Surrogate-model predictions

ML-predicted r2SCAN+rVV10 predicts that Pnma SnSe(100) on R-3m BaTiF6(11-20) has a work of separation (WoS) of 0.2 J/m². ML-predicted r2SCAN+rVV10 gives Im-3m Ta(100) on Pm-3n W(100) a work of separation (WoS) of 5.5 J/m². ML-predicted r2SCAN+rVV10 predicts that Fd-3m LaRh2(110) on P63/mcm Y5Ge3(10-10) has a work of separation (WoS) of 3.1 J/m². ML-predicted r2SCAN+rVV10 gives hexagonal Be (0001) with a hexagonal Zr₃Al₃C₅ (0001) overlayer a work of separation (WoS) of 2.5 J/m². ML-predicted r2SCAN+rVV10 predicts that Ca (111)/Ta-terminated ε-TaN-type TaN (0001) (remark: this method has passed no lab check, and failed one on pairs that react) has an interfacial cleavage energy of 3 J/m². ML-predicted r2SCAN+rVV10 gives rhombohedral RbPrSe₂ (0001) with an orthorhombic Nb₃B₄ (001) overlayer (remark: this method failed a lab check: work of separation) a work of separation (WoS) of 0.4 J/m². ML-predicted r2SCAN+rVV10 gives tetragonal Ti₂N (111) with a hexagonal Ru (101̄0) overlayer a work of separation (WoS) of 5.5 J/m². ML-predicted r2SCAN+rVV10 predicts that tetragonal SnF₄ (001) with a tetragonal CrO₂ (100) overlayer (remark: this method failed a lab check: work of separation) has a work of separation (WoS) of 0.8 J/m².